formula; space group; system; method; surface energy [J/m2]
CuF₂(101) slab; Pnma, #62; -; ML-r2SCAN+rVV10; 0.57
Sr₂ICdSnBi(0001) slab; P3m1, #156; -; ML-r²SCAN; 0.19
CoAl₂N₃(111) slab; P4̄m2, #115; -; ML-r²SCAN; 2.25
LiMgCu₆(111) slab; Fm3̄m, #225; -; ML-r²SCAN; 1.23
C₃H₃NOS₂(010) slab; P2₁/c, #14; -; ML-r²SCAN; 0.10
Ni₅Ta₁₁O₃₂(100) slab; Cmmm, #65; -; ML-r2SCAN+rVV10; 1.31
Lu₇Hf₂₄TiN₁₆(010) slab; Cm, #8; -; ML-GGA-PBEsol; 2.16
Mg₅InTe₆(0001) slab; R3̄m, #166; -; ML-r²SCAN; 0.24
Tm6PdSb2; P-62m; (11-20) surface; ML-r2SCAN+rVV10; 1.20
Ag₁₆Al₁₅GaSe₈S₂₄(112̄) slab; P1, #1; -; ML-r²SCAN; 0.54
Ba₂Sc₂Sn₂O(101) slab; I4/mmm, #139; -; ML-GGA-PBEsol; 0.81
Rb₃Y₃SiSe₆S₂(202̄1) slab; P3̄m1, #164; -; ML-r²SCAN; 0.36
TiSb; P213; (210) surface; ML-r²SCAN; 1.12
MgTiO₃(110) slab; P2/c, #13; -; ML-r²SCAN; 1.18
BaGa₂Fe₅O₁₂(131) slab; Aea2, #41; -; ML-r²SCAN; 1.03
LaBiTe(101) slab; P4/nmm, #129; -; ML-r2SCAN+rVV10; 0.72
Rb₃I₂Br(010) slab; Immm, #71; -; ML-r2SCAN+rVV10; 0.18
Sr₁₀In₆As₂P₃Au₉(112̄3) slab; R3m, #160; -; ML-r²SCAN; 0.66
In₃FeBi₆O₁₅(110) slab; P1̄, #2; -; ML-r²SCAN; 0.65
KLa₄InO₄(113) slab; P2/m, #10; -; ML-r2SCAN+rVV10; 0.69
RbGeSbO₅(011̄) slab; P1̄, #2; -; ML-r²SCAN; 0.92
ScZr₂Ga₆(112̄0) slab; P6/mmm, #191; -; ML-r²SCAN; 1.23
U₂Ru₁₂Si₇(202̄1) slab; P6̄, #174; -; ML-r²SCAN; 2.29
V₃Ga₄S₂N₂O₇(112̄0) slab; P3m1, #156; -; ML-r²SCAN; 1.58
MgSn₃Br₈(213̄0) slab; P6₃cm, #185; -; ML-r2SCAN+rVV10; 0.19
PrBO3; P4/n; (001) surface; ML-r²SCAN; 0.86
Ca₂IrAuN(111) slab; P4/mmm, #123; -; ML-r²SCAN; 1.05
CaGa4Mo; P21/m; (110) surface; ML-r²SCAN; 1.06
Sr₄O₄Ir₃(013) slab; Amm2, #38; -; ML-r²SCAN; 0.93
Ti₃SnO₈(001) slab; I4̄2m, #121; -; ML-r²SCAN; 1.10
Ba3WO6; Cc; (021) surface; ML-r2SCAN+rVV10; 0.91
RbRaNb₂O₆(110) slab; P4/mmm, #123; -; ML-r²SCAN; 1.06